Estimates for ideal, clean interfaces

ML-estimated r2SCAN+rVV10 gives Ag(111) on a Fe$_{2}$O$_{3}$(0001) substrate (remark: this method failed a lab check: work of separation) a work of interfacial separation of 1.5 J/m².
ML-estimated r2SCAN+rVV10 gives the NaTaO$_{3}$(001) (orthorhombic perovskite type)/Li(110) interface (remark: this method failed a lab check: a work of adhesion's change between two substrates) a work of separation (WoS) of 1.4 J/m².
ML-estimated r2SCAN+rVV10 gives Fd-3m NdPt2(100) on I4/mmm SrO2(001) (remark: this method failed a lab check: work of separation) a work of interfacial separation of 1.9 J/m².
ML-estimated r2SCAN+rVV10 gives Th(111) on a cubic HfO$_{2}$(111) substrate (remark: this method failed a lab check: work of separation) a work of interfacial separation of 1.9 J/m².
ML-estimated r2SCAN+rVV10 predicts that the Li$_{3}$PO$_{4}$(010) (lithiophosphate type)/Zr(0001) interface (remark: this method failed a lab check: a work of adhesion's change between two substrates) has a work of separation (WoS) of 1 J/m².
ML-estimated r2SCAN+rVV10 gives R-3m Ti8C5(0001) on R-3m B6P(0001) (remark: this method failed a lab check: work of separation) a work of interfacial separation of 5.9 J/m².
ML-estimated r2SCAN+rVV10 predicts that Pd(100) on a LaRh$_{2}$(111) substrate has a work of interfacial separation of 3.5 J/m².
ML-estimated r2SCAN+rVV10 gives AlInN$_{2}$(010) [wurtzite (10-10)] on a BaAu$_{2}$P$_{4}$(001) substrate a work of interfacial separation of 1.7 J/m².
ML-estimated r2SCAN+rVV10 gives hexagonal CdSe(10$\bar{1}$0) on a SrMg$_{2}$N$_{2}$(0001) substrate a work of interfacial separation of 0.7 J/m².
ML-estimated r2SCAN+rVV10 predicts that the CaSnO$_{3}$(001) (orthorhombic perovskite type)/Cd(0001) interface (remark: this method failed a lab check: a work of adhesion's change between two substrates) has a work of separation (WoS) of 0.8 J/m².
ML-estimated r2SCAN+rVV10 predicts that Fm-3m Pd(111) on R-3m NaInSe2(11-20) (remark: this method failed a lab check: work of separation) has a work of interfacial separation of 1.7 J/m².
ML-estimated r2SCAN+rVV10 gives Mg(0001) on a Mo$_{3}$Ge(110) substrate a work of interfacial separation of 2.7 J/m².